Rough figures, taken from calculations and perturbed at random

beta-Ga2O3 [C2/m], Mg on Ga's site next to a vacancy of Ga | approximate HSE06 (remark: Mg_Ga–v_Ga(+1) can rearrange into a lower defect; the host may rearrange around Mg_Ga–v_Ga(+1); Mg_Ga–v_Ga can rearrange into a lower defect; v_Ga(+1) can rearrange into a lower defect; the host may rearrange around v_Ga(+1); v_Ga can rearrange into a lower defect) | binding energy (positive if they attract) (Mg_Ga(0) + v_Ga(+1) → Mg_Ga–v_Ga(+1)) 0.41 eV
A-La$_2$O$_3$, Sr–Si defect pair (Sr$_{La}$–Si$_{La}$) | approximate HSE06 (remark: the host may rearrange around Si_La–Sr_La(+2); the host may rearrange around Sr_La(+1)) | binding energy (positive if they attract) (Fermi level at the host's own trapped hole's level) 1.08 eV
4H-SiC, Cl–As defect pair (Cl$_{C}$–As$_{Si}$) | approximate HSE06 | binding energy (positive if they attract) (As_Si(+1) + Cl_C(-1) → As_Si–Cl_C(0)) 1.24 eV
o-HfO$_2$ [Pca2$_1$], vacancy–Mg defect pair (Va$_{O}$–Mg$_{Hf}$) | approximate HSE06 | binding energy (positive if they attract) (Mg_Hf(-2) + v_O(0) → Mg_Hf–v_O(-2)) -0.28 eV
alpha-Al2O3 [R-3c], Ga on Al's site next to N on O's site | approximate HSE06 | binding energy (positive if they attract) (Ga_Al(0) + N_O(0) → Ga_Al–N_O(0)) 0.14 eV
α-quartz SiO2 [P3221], C on O's site next to C on O's site | approximate HSE06 (remark: C_O–C_O(-2) has rearranged away from the named sites) | binding energy (positive if they attract) (C_O(-1) + C_O(-1) → C_O–C_O(-2)) 1.92 eV
C [Fd-3m], Al on C's site next to Sn on C's site | approximate HSE06 | binding energy (positive if they attract) (Al_C(-1) + Sn_C(0) → Al_C–Sn_C(-1)) -1.95 eV
monoclinic ordered Hf$_{0.5}$Zr$_{0.5}$O$_2$ [Pc], Ta–Al defect pair (Ta$_{Hf}$–Al$_{Hf}$), an ordered alloy | approximate HSE06 (remark: some electrons of Al_Hf–Ta_Hf(-4) may be the host's own; Al_Hf–Ta_Hf(-4) may not be converged; some electrons of Ta_Hf(-3) may be the host's own) | binding energy (positive if they attract) (Al_Hf(-1) + Ta_Hf(-3) → Al_Hf–Ta_Hf(-4)) -0.3 eV
zinc-blende InP [F-43m], O on P's site next to P on In's site | approximate HSE06 | binding energy (positive if they attract) (Fermi level at the valence band's top) 0.43 eV
bixbyite In$_2$O$_3$ [Ia-3], H–Zr defect pair (H$_{i}$–Zr$_{In}$) | approximate HSE06 | binding energy (positive if they attract) (between neutral defects) -0.13 eV
cubic Y$_2$O$_3$, vacancy–Ge defect pair (Va$_{Y}$–Ge$_{Y}$) | approximate HSE06 | binding energy (positive if they attract) (Fermi level at mid-gap) 1.64 eV
h-BN [P63/mmc], Al on B's site next to B on N's site | approximate HSE06 | binding energy (positive if they attract) (Al_B(0) + B_N(-2) → Al_B–B_N(-2)) 0.73 eV
wurtzite GaN [P63mc], Ge on Ga's site next to Zn on Ga's site | approximate HSE06 | binding energy (positive if they attract) (between neutral defects) 2.96 eV
alpha-quartz GeO2 [P3121], Al on Ge's site next to Hf on Ge's site | approximate HSE06 (remark: the host may rearrange around Al_Ge–Hf_Ge(+1)) | binding energy (positive if they attract) (Fermi level at the host's own trapped hole's level) -0.32 eV
2H-WS2 [P63/mmc], Re on W's site next to a vacancy of W | approximate HSE06 (remark: Re_W–v_W(-3) may not be converged; the donor level of Re_W is probably too deep; v_W(-3) may not be converged) | binding energy (positive if they attract) (Re_W(0) + v_W(-3) → Re_W–v_W(-3)) 0.96 eV
monoclinic InGaZnO$_4$ [P2/m], H–F defect pair (H$_{i}$–F$_{i}$), an ordered alloy | approximate HSE06 (remark: F_i can rearrange into a lower defect) | binding energy (positive if they attract) (F_i(-1) + H_i(+1) → F_i–H_i(0)) 1.02 eV
Si, In–B defect pair (In$_{Si}$–B$_{Si}$) | approximate HSE06 | binding energy (positive if they attract) (Fermi level at mid-gap) -0.45 eV
monoclinic ZrO$_2$, Si–F defect pair (Si$_{Zr}$–F$_{O}$) | approximate HSE06 (remark: some electrons of Si_Zr(-2) may be the host's own) | binding energy (positive if they attract) (F_O(+1) + Si_Zr(-2) → F_O–Si_Zr(-1)) -0.08 eV
rhombohedral perovskite LaAlO$_3$, vacancy–Mg defect pair (Va$_{La}$–Mg$_{Al}$) | approximate HSE06 (remark: the host may rearrange around Mg_Al–v_La(0)) | binding energy (positive if they attract) (between neutral defects) 1.53 eV
beta-Si$_3$N$_4$, H–vacancy defect pair (H$_{i}$–Va$_{N}$) | approximate HSE06 | binding energy (positive if they attract) (v_N(-1) + H_i(-1) → v_N–H_i(-2)) 1.07 eV
AlAs, vacancy–Si defect pair (Va$_{Al}$–Si$_{Al}$) | approximate HSE06 (remark: Si_Al–v_Al can rearrange into a lower defect; v_Al can rearrange into a lower defect) | binding energy (positive if they attract) (Si_Al(+1) + v_Al(-2) → Si_Al–v_Al(-1)) 0.44 eV
zinc-blende GaAs [F-43m], Be on Ga's site next to interstitial Li | approximate HSE06 | binding energy (positive if they attract) (Be_Ga(-1) + Li_i(+1) → Be_Ga–Li_i(0)) 0.56 eV
ZnO, vacancy–Na defect pair (Va$_{Zn}$–Na$_{Zn}$) | approximate HSE06 (remark: a level of Na_Zn may be missing) | binding energy (positive if they attract) (Fermi level at the conduction band's bottom) -0.67 eV
wurtzite BeO [P63mc], interstitial H next to interstitial H | approximate HSE06 | binding energy (positive if they attract) (H_i(+1) + H_i(+1) → H_i–H_i(+2)) -0.21 eV
MgO, vacancy–F defect pair (Va$_{O}$–F$_{O}$) | approximate HSE06 | binding energy (positive if they attract) (between neutral defects) 0.21 eV
wurtzite AlN [P63mc], Ti on Al's site next to interstitial H | approximate HSE06 | binding energy (positive if they attract) (Ti_Al(+1) + H_i(-1) → Ti_Al–H_i(0)) 1.3 eV
sinoite (Si$_2$N$_2$O), silicon–oxygen divacancy (Va$_{Si}$–Va$_{O}$) | approximate HSE06 (remark: v_O–v_Si(-3) may not be converged; v_Si(-3) may not be converged; v_Si can rearrange into a lower defect) | binding energy (positive if they attract) (v_O(0) + v_Si(-3) → v_O–v_Si(-3)) 3 eV
2H-MoS2 [P63/mmc], Ta on Mo's site next to a vacancy of Mo | approximate HSE06 | binding energy (positive if they attract) (between neutral defects) 0.7 eV
2H-WSe$_2$, vacancy–P defect pair (Va$_{W}$–P$_{Se}$) | approximate HSE06 (remark: P_Se–v_W can rearrange into a lower defect) | binding energy (positive if they attract) (Fermi level at mid-gap) 0.31 eV